Values estimated by a neural network for possibly hypothetical materials (not calculations):

ML-DFT-r2SCAN run on Ge2Bi5 [P-1] finished: resistivity at 300 K = 73 μΩ cm
ML-DFT-PBEsol run on TaGe9 [P21/c] finished: resistivity at 300 K = 52 μΩ cm
ML-DFT-r2SCAN run on Sc8AlSn8Au3 [Cmm2] finished: resistivity at 300 K = 47 μΩ cm
ML-DFT-r2SCAN run on intermetallic Zr3ScZn3Ir7 [P6/mmm] finished: resistivity at 300 K = 38.8 μΩ cm
ML-DFT-r2SCAN run on Ni3S4 (trinickel tetrasulfide) [C2/m] finished: resistivity at 300 K = 38.9 μΩ cm
ML-DFT-r2SCAN run on PrCoMg5 [P4/mmm] finished: resistivity at 300 K = 28.7 μΩ cm
ML-DFT-PBEsol run on Hf2B2C [R-3m] finished: resistivity at 300 K = 6.3 μΩ cm
ML-DFT-r2SCAN run on intermetallic Tm10Sc5Pb9 [Cm] finished: resistivity at 300 K = 108 μΩ cm
ML-DFT-r2SCAN run on calcium tin nitride (Ca9Sn3N2) [P-3m1] finished: resistivity at 300 K = 63 μΩ cm
ML-DFT-r2SCAN run on AuCAs [Pm] finished: resistivity at 300 K = 23.9 μΩ cm
ML-PBEsol + SOC run on intermetallic NbAgSn3 [I4mm] finished: resistivity at 300 K = 44.9 μΩ cm
ML-DFT-r2SCAN run on intermetallic AuZn6Ga [P-1] finished: resistivity at 300 K = 12.7 μΩ cm
ML-DFT-r2SCAN run on Sc5AsTe5 [Cm] finished: resistivity at 300 K = 39.7 μΩ cm
ML-PBEsol + SOC run on Sc5CS4 [I4/mmm] finished: resistivity at 300 K = 25.1 μΩ cm
ML-DFT-r2SCAN run on intermetallic PdFe [P213] finished: resistivity at 300 K = 8.4 μΩ cm
ML-DFT-r2SCAN run on intermetallic La4NiRh2 [Fdd2] finished: resistivity at 300 K = 163 μΩ cm
ML-DFT-PBEsol run on lanthanum rhodium phosphide (LaRhP4) [Pbam] finished: resistivity at 300 K = 70 μΩ cm
ML-DFT-r2SCAN run on Ti3GeN [Cmcm] finished: resistivity at 300 K = 30.9 μΩ cm
ML-PBEsol + SOC run on intermetallic Mg5InSn2 [Immm] finished: resistivity at 300 K = 16.9 μΩ cm
ML-DFT-r2SCAN run on intermetallic Ta2Mn3Sn [P63/mmc] finished: resistivity at 300 K = 116 μΩ cm
ML-DFT-r2SCAN run on Al3Cd3Sn10Ir4 [Pmma] finished: resistivity at 300 K = 57 μΩ cm
ML-DFT-r2SCAN run on scandium zirconium carbide (ScZr3C4) [Pm-3m] finished: resistivity at 300 K = 11.0 μΩ cm
ML-DFT-r2SCAN run on MgNi4P2 [P42/mnm] finished: resistivity at 300 K = 30.1 μΩ cm
ML-DFT-r2SCAN run on technetium silicide (Tc5Si3) [I4/mcm] finished: resistivity at 300 K = 147 μΩ cm
ML-PBEsol + SOC run on intermetallic Ca2Y5Sc2Rh2 [Pmc21] finished: resistivity at 300 K = 162 μΩ cm
ML-DFT-r2SCAN run on In5Ag10Ge6O18 [P2/m] finished: resistivity at 300 K = 18.3 μΩ cm
ML-DFT-r2SCAN run on zirconium aluminum indium antimonide (ZrAl3In3Sb7) [P31m] finished: resistivity at 300 K = 70 μΩ cm
ML-DFT-r2SCAN run on SrCaAs2C2 [R-3] finished: resistivity at 300 K = 49 μΩ cm
ML-DFT-PBEsol run on Y4Mg3Au10 [Cmce] finished: resistivity at 300 K = 37.9 μΩ cm
ML-DFT-r2SCAN run on YCoIn2 [Cmcm] finished: resistivity at 300 K = 44.4 μΩ cm
ML-DFT-r2SCAN run on NbVGe2Sb2 [P4mm] finished: resistivity at 300 K = 47 μΩ cm
ML-DFT-r2SCAN run on Ni4Pt5 [I4/mmm] finished: resistivity at 300 K = 8.1 μΩ cm